# A fitted model's guesses for possibly hypothetical materials

Q: What does ML-r2SCAN give for Si4Au2C3O6 [Cm]?
A: The formation energy from the elements is -1.63 eV atom⁻¹.

Q: What does ML-r2SCAN give for MnPt3Sb8 [R-3]?
A: The formation energy from the elements is -0.42 eV atom⁻¹.